Neural-network predictions for known or invented materials.

Calculations on V_S (q = 0) in Ge2PtS6 (C2/m) (S-rich) with ML-r2SCAN+D4 yield a formation enthalpy of 1.82 eV.
With ML-r2SCAN+rVV10 with HSE06 band edges, we obtain for Ca_Dy in DyRbS2 (R-3m) (remark: further charges may be stable; 4f levels left out) an E(0/-) - E_VBM of 0.46 eV.
With an ML model of a dielectric-dependent hybrid + SOC, we obtain for the interface of lanthanum scandate with sodium niobate, strained to Ba0.5Sr0.5TiO3 (001) (remark: this method failed a lab check) a valence band offset of LaScO3 with respect to NaNbO3 of -0.03 eV.
With ML-r2SCAN meta-GGA, we obtain for the CoS8Ta2TiW2 (100) surface (I4mm) an E_surf of 0.84 J m⁻².